# Approximate values from a learned model for known or invented materials (not calculations)

With ML-r2SCAN+U and HSE06, we obtain for CoRh₂S₄ (cobalt rhodium sulfide) (space group Fd-3m, no. 227) a high-frequency dielectric constant of 12.3.
With ML-r2SCAN, we obtain for CsLu₂Cu₃Se₅ (cesium lutetium copper selenide) (space group Cmcm, no. 63) a r2SCAN electronic dielectric constant of 7.69.
Calculations on CdAlAsSe (space group Pmn21) with ML-HSE06 yield a high-frequency dielectric constant of 7.10.
Calculations on Cu₂MgTiO₄ (copper magnesium titanium oxide) (space group Pca2₁, no. 29) with ML-r2SCAN yield a high-frequency dielectric constant of 6.05.